# ML estimates for known or invented materials

Calculations on monolayer MoSe2 on Rh(111) with ML-r²SCAN+rVV10 yield a Wad (unrelaxed) of 1.45 J m⁻².
Calculations on monolayer TiS3 on Zr(10-10) with ML-r²SCAN+rVV10 yield a Wad (unrelaxed) of 6.95 J m⁻².
With ML-r²SCAN+rVV10, we obtain for the aluminum(110)/WSSe monolayer (S side down) contact a Wad (unrelaxed) of 0.59 J m⁻².
With ML-r²SCAN+rVV10, we obtain for the silver(110)/bismuth telluride monolayer contact a Wad (unrelaxed) of 0.84 J m⁻².
Calculations on monolayer SnSe on Re(10-10) with ML-r²SCAN+rVV10 yield a Wad (unrelaxed) of 3.33 J m⁻².
With ML-r²SCAN+rVV10, we obtain for monolayer HfSe2 on ZrSiSe a Wad (unrelaxed) of 0.26 J m⁻².
Calculations on the copper(110)/α-In2Se3 monolayer (octahedral indium down) contact with ML-r²SCAN+rVV10 yield a Wad (unrelaxed) of 1.42 J m⁻².
With ML-r²SCAN+rVV10, we obtain for the titanium(0001)/gallium telluride monolayer contact a Wad (unrelaxed) of 1.76 J m⁻².
Calculations on the rhodium ditelluride/bismuth oxyiodide monolayer contact with ML-r²SCAN+rVV10 yield a Wad (unrelaxed) of 0.24 J m⁻².
With ML-r²SCAN+rVV10, we obtain for the molybdenum disilicide (110)/gallium(II) sulfide monolayer contact a Wad (unrelaxed) of 0.58 J m⁻².
With ML-r²SCAN+rVV10, we obtain for the tantalum carbide (100)/tin disulfide monolayer contact a Wad (unrelaxed) of 1.32 J m⁻².
With ML-r²SCAN+rVV10, we obtain for monolayer α-In2Se3 (tetrahedral In down) on Pd(110) a Wad (unrelaxed) of 1.66 J m⁻².
With ML-r²SCAN+rVV10, we obtain for monolayer MoSe2 on TiS2 a Wad (unrelaxed) of 0.31 J m⁻².
Calculations on the platinum(111)/tungsten diselenide monolayer contact with ML-r²SCAN+rVV10 yield a Wad (unrelaxed) of 0.94 J m⁻².
With ML-r²SCAN+rVV10, we obtain for the nickel disilicide (110)/α-In2Se3 monolayer (tetrahedral indium down) contact a Wad (unrelaxed) of 0.33 J m⁻².
With ML-r²SCAN+rVV10, we obtain for the graphite/germanium monosulfide monolayer contact a Wad (unrelaxed) of 0.33 J m⁻².